Machine-learning estimates, not calculations

crystal; symmetry; case; method; result
4H-SiC; P63mc; complex of Ti on the Si sublattice and one C atom in place of a host Si atom at nearest-neighbour separation; surrogate HSE06; pair binding energy at total charge 0 0.07 eV
α-quartz SiO2; P3221; Lu on Si's site next to interstitial Li; estimated HSE06; binding energy (positive if they attract) (Lu_Si(-1) + Li_i(-1) → Lu_Si–Li_i(-2)) 0.12 eV
wurtzite GaN; P63mc; complex of a P atom occupying a Ga site and Si at a Ga site; ML-predicted HSE06; charge-conserving binding energy for P_Ga(+2) + Si_Ga(+1) → P_Ga–Si_Ga(+3) -0.94 eV
wurtzite AlN; -; complex of substitutional As on the N sublattice and a N vacancy; ML-predicted HSE06; reaction energy gain for As_N(+1) + v_N(+1) → As_N–v_N(+2) 0.45 eV
sapphire (Al2O3); -; interstitial Cr next to interstitial O; estimated HSE06; binding energy (positive if they attract) (Cr_i(+1) + O_i(-2) → Cr_i–O_i(-1)) 1.64 eV
β-Ga2O3; -; single Na atom replacing Ga as a nearest neighbour of an empty O lattice site; estimated HSE06; binding energy, neutral complex from neutral partners 5.47 eV
Hf0.5Zr0.5O2 in hafnia's polar orthorhombic form, with Hf and Zr in alternate (001) planes; -; S_O-Si_Zr complex; estimated HSE06; fixed-charge binding energy for S_O(0) + Si_Zr(-1) → S_O–Si_Zr(-1) 1.08 eV
ferroelectric orthorhombic HfO2; -; F replacing an O atom next to Te in place of one O atom; estimated HSE06; binding energy in the neutral charge state 0.61 eV
2H-WSe2; P63/mmc; C_W substitution paired with substitutional Ga on the W sublattice; surrogate HSE06; binding energy (positive if they attract) (Fermi level at the conduction band's bottom) -0.84 eV
zinc-blende ZnSe; -; substitutional Lu on the Zn site paired with Cl at a site normally held by Se at nearest-neighbour distance; ML-HSE06; binding energy (positive if they attract) (Cl_Se(+1) + Lu_Zn(+1) → Cl_Se–Lu_Zn(+2)) -0.32 eV
bulk 2H-WS2; -; Ca occupying one W site adjacent to Be at an interstitial site; ML-estimated HSE06; binding energy (positive if they attract) (Fermi level at the conduction band's bottom) 1.17 eV
bixbyite In2O3; Ia-3; Be_In-Mo_In complex; ML-estimated HSE06; pair binding energy (Be_In(-1) + Mo_In(+2) → Be_In–Mo_In(+1)) 1.04 eV
HfSiO4; I41/amd; Ga-on-Si substitution with an interstitial N atom as its nearest neighbour; surrogate HSE06; charge-conserving binding energy for Ga_Si(-1) + N_i(+2) → Ga_Si–N_i(+1) 1.45 eV
crystalline InGaZnO4, with Ga and Zn ordered in rows; -; La on In's site next to Mg on Zn's site; ML-HSE06; pair binding energy for a Fermi level at the conduction band's bottom 0.01 eV
MgO; Fm-3m; P on Mg's site next to Zn on Mg's site; ML-HSE06; binding energy associated with P_Mg(-1) + Zn_Mg(0) → P_Mg–Zn_Mg(-1) 0.66 eV
zinc-blende ZnS; F-43m; Hf_Zn-Be_i complex; surrogate HSE06; binding energy in the neutral charge state 0.62 eV